The following values are all machine-learning estimates of the named functional's results, rather than calculations or measurements. Some random noise has been added.

Entry for a complex of Ga occupying one Al site and the Au_La substitutional defect at nearest-neighbour separation in LaAlO3: surrogate HSE06 association energy (energy released on pairing, with all species neutral) = 0.08 eV.
As for one vanadium atom in an interstitial position next to substitutional Pt on the Al site in wurtzite AlN, the pairing energy (isolated neutral defects minus neutral pair, positive if bound) with surrogate HSE06 comes out at about 4.41 eV.
If surrogate HSE06 is used for a vacant W site next to one Mg atom in place of a host W atom in monolayer WS2 (remark: all defects neutral), the resulting defect-pair binding energy is about 0.6 eV.
Surrogate HSE06 predicts the pair binding energy for Be at a site normally held by Ga with Sr occupying one Ga site as its nearest neighbour in GaN (P63mc) (remark: all defects neutral) to be 0.77 eV.
What does surrogate HSE06 give for the binding energy (separated minus paired, all defects neutral) of Mg at a site normally held by Ge directly beside substitutional Nb on the Ge site in rutile GeO2? about 4.0 eV.
With exchange and correlation described by surrogate HSE06, the binding energy (energy released when two neutral defects form a neutral pair) for a complex of an interstitial N atom and C substituting for La at nearest-neighbour separation in LaAlO3 is 6.4 eV.
Going by surrogate HSE06, the binding energy (cost of moving the two defects far apart, all species neutral) for the first-neighbour pair formed by interstitial Na and substitutional In on the Be site in wurtzite BeO should be 0.8 eV.
Q: What is the surrogate HSE06 binding energy (energy released when two neutral defects form a neutral pair) for an added Cr atom on top of the layer and an added W atom on top of the layer on neighbouring sites in monolayer MoTe2? A: 1.1 eV.
